ML-r2SCAN predicts that the CGaTa3(110) surface (space group Cmcm) has a work function of 4.02 eV.